Rough figures, taken from calculations and perturbed at random.

[approximate PBE0] The metastable trap level Et − Ev (+/0) for V(Ga) in β-Ga2O3 (C2/m, No. 12) (remark: v_Ga(+1) can rearrange into a lower defect; the host may rearrange around v_Ga(+1); v_Ga can rearrange into a lower defect) is about 2.37 eV.
Entry for AlAs0.25P0.75/In0.3125Al0.6875P on In0.3125Al0.6875P(001): approximate HSE06+SOC valence band discontinuity ΔEv (positive if higher in AlAs0.25P0.75) = 0.00 eV.
The trap level Et − Ev (3+/2+) for F on O's site next to N on O's site in α-Al2O3 (R-3c), according to approximate PBE0, is about 1.58 eV.
Estimated E_bind (positive if bound) for Mg(In)^{-} + Ti(In)^{+} -> (Mg(In)-Ti(In))^{0} for the Mg(In)–Ti(In) center in cubic In2O3 (approximate r²SCAN): 0.05 eV.
